Estimates for ideal, clean interfaces

At the estimated r2SCAN+rVV10 level, the fcc Au(110)/rhombohedral IrF3(10-14) interface (remark: this method failed a lab check: work of separation) shows a work per unit area to separate the interface into two free surfaces of 2 J/m². At the estimated r2SCAN+rVV10 level, the cubic TiC(100)/cubic Xe(111) interface (remark: this method failed a lab check: work of separation) shows a work per unit area to separate the interface into two free surfaces of 0.2 J/m². According to estimated r2SCAN+rVV10, the cubic HfW2(111)/trigonal Pr2O2S(0001) interface (remark: this method failed a lab check: work of separation) has a work per unit area to separate the interface into two free surfaces of 2 J/m². According to estimated r2SCAN+rVV10, the cubic HfN(100)/zircon-type HfSiO4(110) interface (remark: this method failed a lab check: work of separation) has a work per unit area to separate the interface into two free surfaces of 1.3 J/m². At the estimated r2SCAN+rVV10 level, I-42d AgGaS2(101) on I4/mmm Ba2ZrO4(001) shows a work per unit area to separate the interface into two free surfaces of 0.9 J/m². At the estimated r2SCAN+rVV10 level, the fluorite ThO2(111)/cubic C(110) interface shows a work per unit area to separate the interface into two free surfaces of 1.6 J/m². At the estimated r2SCAN+rVV10 level, a film of Li(110) on TiAl-terminated antiperovskite-type Ti3AlC(111) (remark: this method has passed no lab check, and failed one on pairs that react) shows a reversible work per unit area to separate the interface into two free surfaces of 1.8 J/m². At the estimated r2SCAN+rVV10 level, the cubic SrHg(110)/monoclinic ZrSe3(001) interface (remark: this method failed a lab check: work of separation) shows a work per unit area to separate the interface into two free surfaces of 1.7 J/m². According to estimated r2SCAN+rVV10, the hexagonal MnSb(10-11)/chalcopyrite MgGeAs2(110) interface (remark: this method failed a lab check: work of separation) has a work per unit area to separate the interface into two free surfaces of 1.2 J/m². At the estimated r2SCAN+rVV10 level, Ni(111) on TaN-ended TaN(0001) (ε-TaN structure) (remark: this method has passed no lab check, and failed one on pairs that react) shows a reversible work per unit area to separate the interface into two free surfaces of 2.8 J/m². According to estimated r2SCAN+rVV10, a film of Ce(001) on SiC(110) (zinc blende type) (remark: this method failed its lab check) has a reversible work per unit area to separate the interface into two free surfaces of 3.2 J/m². According to estimated r2SCAN+rVV10, the tetragonal TeO2(100)/hexagonal AlN(10-10) interface has a work per unit area to separate the interface into two free surfaces of 1.9 J/m². According to estimated r2SCAN+rVV10, the α-BiNbO4(010)/orthorhombic LaGaO3(110) interface has a work per unit area to separate the interface into two free surfaces of 1.1 J/m². At the estimated r2SCAN+rVV10 level, the C15 ScNi2(110)/orthorhombic CaB2O4(001) interface (remark: this method failed a lab check: work of separation) shows a work per unit area to separate the interface into two free surfaces of 1 J/m². According to estimated r2SCAN+rVV10, the tetragonal Ta2Ni(110)/fcc Rh(100) interface has a work per unit area to separate the interface into two free surfaces of 6.2 J/m². According to estimated r2SCAN+rVV10, the orthorhombic Zr3AlN(010)/α2-Ti3Al(20-21) interface has a work per unit area to separate the interface into two free surfaces of 3.7 J/m².